Compound	Space group	Method	Hole mass [m_e]
La8Ti7SnO28	Cmc2_1	ML-r2SCAN+U+rVV10	5
AgCuCdSiSe4	Pc	ML-r2SCAN meta-GGA	1.2
Sc5Al15Sb16P4	Cm	ML-r2SCAN+rVV10	0.6
Ca2AlIn3O8	Pnna	ML-r2SCAN meta-GGA	4
Ba2MoO5	Pnma	ML-r2SCAN meta-GGA	5
TlSnI3	Cmcm	ML-r2SCAN+rVV10	0.5
RbNaSr2I6	R3m	ML-r2SCAN meta-GGA	3.1
Mg3Se2S	Cmc2_1	ML-r2SCAN+rVV10	1.7